Machine-learning estimates, not calculations

formula  theory  remark  work per unit area to separate the interface into two free surfaces [J/m2]
trigonal GeO2(10-10)/Ge(110) interface  ML-predicted r²SCAN+rVV10  -  2.22
ZnTe(110)/CaB2O4(001) interface  ML-predicted r²SCAN+rVV10  -  0.36
Sr3SnO(110)/RbLuSe2(10-14) interface  ML-predicted r²SCAN+rVV10  this method failed a lab check: work of separation  0.45
BaSe(100)/AgInO2(01-12) interface  ML-predicted r²SCAN+rVV10  -  0.79